| Formula | Space group | Method | Debye temperature [K] |
|---|---|---|---|
| tetragonal BeNi5Sc2B2 | P4/mbm, #127 | ML-DFT (r2SCAN) | 527 |
| ZrO(CO3) | P21/c | ML-DFT (r2SCAN) | 535 |
| monoclinic PuNp2Na3Se6 | C2/m, #12 | ML-r2SCAN+rVV10 | 219 |
| tetragonal Co2BaGeSb | I4mm, #107 | ML-DFT (r2SCAN) | 262 |